## tetragonal YbMg₂N₃O(112) [P-4]
ML-r2SCAN+U results
specific surface energy: 1.14 J m⁻²

## In(001)–ML MoSe₂ interface
ML-r2SCAN+rVV10 results
unrelaxed interfacial cleavage energy: 0.41 J m⁻²

## non-crystalline (MgO)$_{0.901}$(Ga$_2$O$_3$)$_{0.047}$(WO$_3$)$_{0.052}$
ML-r2SCAN+rVV10 results
remark: a learned potential made the glass
elastic modulus: 122 GPa

## monoclinic Li₃MgSi₄(001) [C2]
an ML model of the study of adsorption in HSE06 (starting from r2SCAN's structures) results
E_ads(N) from HSE06: -0.58 eV

## KTaO3/BiAl0.5Ga0.5O3 on BiGa0.75Sc0.25O3(001)
an ML model of a dielectric-dependent hybrid + spin-orbit coupling results
remark: this method failed a lab check
conduction band offset of BiAl₀.₅Ga₀.₅O₃ with respect to KTaO₃: 0.11 eV

## triclinic Ba₄Sr₂Sn₃O₁₂ [P-1]
ML-DFT-r2SCAN results
direction-averaged coefficient of linear thermal expansion (CLTE) at 300 K: 10.2 ppm/K

## Gd3LaPtTi3O14 [R-3m]
ML-HSE06, on the structure from r2SCAN results
high-frequency dielectric constant (HSE06): 5.31

## orthorhombic ScMg₂Zr₄ [Cmmm]
ML-DFT-r2SCAN results
heat of formation: 0.02 eV per atom

## orthorhombic KVN₂(100) [Pnma]
ML-DFT-r2SCAN results
IP: 3.13 eV

## N in Pd at 900 K
ML-DFT-r2SCAN results
grain boundary segregation free energy: -0.31 eV

## LiAuCl4 [C2/c]
ML-r2SCAN+rVV10 results
remark: without LO-TO splitting
highest phonon wavenumber at q = 0 (without LO–TO splitting): 383 cm⁻¹

## orthorhombic AgTiSe(SbSe₄) [Pna2₁]
ML-DFT-r2SCAN results
average electron effective mass: 1.16 m0